Estimated by a model fitted to DFT

| Compound | Theory | Work of separation [J/m^2] |
|---|---|---|
| KErTe2(0001) deposited on As2S3(010) | ML-predicted r2SCAN+rVV10 | 0.35 |
| MoP(10-11) deposited on YAg(110) | ML-predicted r2SCAN+rVV10 | 3 |